# Approximate values from a learned model for real and hypothetical materials (not first-principles results)

1. NaCa$_2$Y$_2$AsS$_5$ [C2/m]: ML-r2SCAN (remark: without LO-TO splitting) highest phonon wavenumber at q = 0 (without LO–TO splitting) 296 1/cm
2. (1 1 0)-oriented Y$_5$SiTe$_4$ surface [C2/m]: ML-RPBE RPBE ΔE$_{ads}$(*N) -1.10 eV
3. Mg$_5$PdCo [P4/mmm]: ML-PBEsol+SOC resistivity ρ at 300 K 13.8 μΩ cm
4. Sr$_8$CdPb$_4$Se$_{10}$S$_3$ [P2$_1$2$_1$2$_1$], $\mathrm{H_{i}}$ center: an ML model of the study of a defect (r²SCAN+rVV10, against HSE06's band edges) (remark: further charges may be stable) E$_{form}$ (mid-gap Fermi level, growth conditions favoring the defect) 1.51 eV
5. LiCu [P6$_3$/mmc]: ML-r²SCAN+rVV10 incompressibility 56 GPa
6. GeSn (Sn content 12.5%)/Al$_{0.4375}$Ga$_{0.5625}$As$_{0.625}$P$_{0.375}$ heterojunction, strained to Ge$_{0.9}$Sn$_{0.1}$ (001): ML-HSE06+SOC (remark: this method failed a lab check) band offset VBM(first layer) − VBM(second layer) 0.93 eV
7. B$_6$P(01$\bar{1}$2)/In$_2$O$_3$(100) junction: ML-r²SCAN+rVV10 with HSE06 band edges band offset VBM(film) − VBM(substrate) 1.73 eV
8. Na$_3$PS$_4$ [P$\bar{4}$2$_1$c]: ML-r2SCAN electronic contribution to the dielectric constant 3.91
9. Hg$_3$Gd$_4$O$_9$ [R32]: ML-GW (G₀W₀@r²SCAN) predicted electronic band gap 3.69 eV
10. Cu2ScSiS4 [I-4]: ML-r2SCAN G 19.2 GPa
11. SrMn$_5$Br$_{12}$ [C2/m]: ML-r²SCAN+U+rVV10 electron effective mass 2.29 m_0
12. NiRuSbO$_6$ [P$\bar{3}$1c], T/K = 300: ML-r²SCAN+U isotopically pure lattice thermal conductivity 11.3 W m-1 K-1
13. Mn$_2$ScAsO$_6$ [P2$_1$/c], T/K = 300: ML-r²SCAN+U isotopically pure lattice thermal conductivity 4.6 W m-1 K-1
14. MnCd2Cu6Pb3Se12 [Pm], Cu migration by the interstitial mechanism, charge: 1, path: the easiest: ML-HSE06 on a learned potential's paths E$_{mig}$ 0.26 eV
15. CrSi on Ga2AsSb(110): ML-r²SCAN with HSE06 band edges (remark: this method failed a lab check) E$_c$ − E$_F$ at the interface 0.05 eV
16. cubic Tl2PtCl6(111)/trigonal SiO2(10-10) heterojunction: ML-r²SCAN+rVV10 with HSE06 band edges band offset VBM(film) − VBM(substrate) 1.82 eV
17. PbBaAl$_2$Ti$_9$N$_6$ [P3m1]: ML-PBEsol predicted electronic band gap 0.00 eV
18. BiFeO$_3$ [Pnna]: ML-HSE06 electronic contribution to the dielectric constant 6.13
19. Pd(001) on TiSi2(010) (C54 structure): ML-r²SCAN+rVV10 (remark: this method failed a lab check) work of separation (WoS) 4.50 J/m2
20. Cu$_2$HgSiSe$_4$ [I$\bar{4}$2m]: ML-r2SCAN (remark: without LO-TO splitting) highest phonon wavenumber at q = 0 (without LO–TO splitting) 407 1/cm
21. interface between Tc$_3$Mo and SiO$_2$: ML-r2SCAN (remark: a learned potential made the glass; this method failed a lab check) effective work function (EWF) 4.10 eV
22. ZnPt$_2$F$_6$ [P4$_2$/mnm], T/K = 300: ML-r2SCAN isotopically pure lattice thermal conductivity 5.9 W m-1 K-1
23. Cd$_{0.4375}$Hg$_{0.5625}$Te$_{0.9375}$Se$_{0.0625}$/ZnCdSe (Zn content 50%) heterojunction, strained to InP (110): ML-HSE06+SOC (remark: this method failed a lab check) band offset VBM(first layer) − VBM(second layer) 1.46 eV
24. rhombohedral LaAlO$_3$(01$\bar{1}$2)/BaAl$_2$Te$_4$(100): ML-r²SCAN+rVV10 (remark: this method failed a lab check) work of interfacial separation 0.75 J/m2
25. SrZn$_{10}$Ag$_4$Pt$_3$Rh$_6$ [P1]: ML-r2SCAN G 47.2 GPa
26. (2 1 2)-oriented PtSiSb$_2$ surface [P4/mmm]: ML-r2SCAN electron work function 4.49 eV
27. Lu$_5$Sc$_5$Al$_2$Te$_2$Pt$_2$ [I4/mmm]: ML-r2SCAN G 40.7 GPa
28. a-Si–La–Y–Ti–O (16.2 at.% Si, 11.5 at.% La, 4.3 at.% Y, 4 at.% Ti and 64 at.% O): an ML model of a learned potential specific mass 4.26 g/cm^3
29. Rh$_2$P(110)/ZnRh$_2$O$_4$(100): ML-r²SCAN+rVV10 (remark: this method failed a lab check) work of interfacial separation 2.52 J/m2
30. (3 0 1)-oriented InP$_3$N$_6$ surface [I$\bar{4}$2d], from the bulk band edges: ML-r2SCAN valence band maximum below the vacuum level 6.84 eV
31. MgSiO$_3$ [P2$_1$/c], $\mathrm{H_{i}}$ center: an ML model of the study of a defect (r²SCAN, against HSE06's band edges) (remark: further charges may be stable) E$_{form}$ (mid-gap Fermi level, growth conditions favoring the defect) 1.27 eV
32. VIr–Si(110) interface, with La segregation: ML-r²SCAN with HSE06 band edges (remark: this method failed a lab check) E$_c$ − E$_F$ at the interface 0.50 eV